ML-r2SCAN meta-GGA predicts that Mg2YZn (space group I4/mmm) has a single-crystal elastic constant C13 of 35 GPa.
ML-r2SCAN meta-GGA predicts that cubic O4GeSb3 (space group Pm-3m) has a CIELAB lightness L* of 81.9.